According to ML-r2SCAN+rVV10, a bilayer of VNi$_{2}$Se$_{3}$ (remark: this method failed a lab check) has a work of separation of 0.35 J/m². According to ML-HSE06, the (101) surface of Ag2CuTaS4 in P-42m (from the bulk band edges) has an ionization energy of 6.0 eV. According to ML-r2SCAN, a-TaSiYScON (14.63 at.% Ta, 13.58 at.% Si, 5.92 at.% Y, 0.7 at.% Sc, 48.23 at.% O and 16.95 at.% N) (remark: a learned potential made the glass) has a formation energy of -2.5 eV/atom. According to ML-r2SCAN+rVV10, Ga1 N4 Ta3 in Pm$\bar{3}$m, no. 221 has a shear modulus of 65 GPa.